crystal  symmetry  theory  result
La2RhB10  Pbam, no. 55  ML-r²SCAN  plasma frequency 3.01 eV
LaPd3Al2  Cmcm, no. 63  ML-r²SCAN  plasma frequency 3.49 eV
Sc5V3Se5S6  R-3m, no. 166  ML-r²SCAN  plasma frequency 0.80 eV
Ca4MgGe3  I4/mcm  ML-r²SCAN  plasma frequency 1.22 eV
CaTaRu2  P4/mmm  ML-r²SCAN  plasma frequency 5.01 eV
La2PdSb2  P6_3mc, no. 186  ML-r2SCAN+rVV10  plasma frequency 0.60 eV
LaMnC  P4/nmm  ML-r2SCAN+rVV10  plasma frequency 2.67 eV
YNi12B6  Cmc2_1, no. 36  ML-r²SCAN  plasma frequency 2.50 eV
Ti4PdAuN2  Amm2  ML-r²SCAN  plasma frequency 3.01 eV
SiTaRhAu  P4mm, no. 99  ML-r²SCAN  plasma frequency 4.71 eV
MgInB8Mo2Ru5  Pmm2  ML-r²SCAN  plasma frequency 3.09 eV
Ti2ZnIrPt2Al2  P-4m2, no. 115  ML-r²SCAN  plasma frequency 3.17 eV
Gd2Pt2Cd  P4/mbm  ML-r²SCAN  plasma frequency 3.80 eV
TiIrGa2  Cmcm, no. 63  ML-r²SCAN  plasma frequency 3.80 eV
Ta12Cr3FeMo8  P4/m  ML-r²SCAN  plasma frequency 4.62 eV
Ta9Co  Cmmm, no. 65  ML-r²SCAN  plasma energy ħω_p (r2SCAN) 4.82 eV